Output of a DFT surrogate for real and hypothetical materials.

When the orthorhombic WMn$_2$Si$_4$ (101) surface (space group Immm) is calculated with ML-DFT (r2SCAN), the E$_{vac}$ − E$_F$ is 4.67 eV.

We ran ML-r²SCAN+rVV10 with HSE06 band edges on nickel on the sulfur site in monoclinic C$_4$H$_6$NiS$_6$ (space group P2$_1$/c) (in the growth that favours it most) (remark: further charges may be stable) and found that its formation energy (E$_F$ = E$_g$/2) is 1.94 eV.